Estimates, from a fitted model

ML-estimated bulk modulus [GPa]:
NaCdF3 57
P4/mmm FeIn<sub>5</sub>Hf 85
Cr<sub>2</sub>TiO<sub>8</sub> 44.0
MnMoF6 13.6
RbS<sub>2</sub>HoO<sub>8</sub> 42.1
Al<sub>3</sub>NbCa<sub>3</sub>Si<sub>2</sub>O<sub>14</sub> 109
Mn<sub>2</sub>Tl<sub>1.92</sub>Cd<sub>0.08</sub>O<sub>7</sub> 205
ErP<sub>12</sub>Fe<sub>4</sub> 154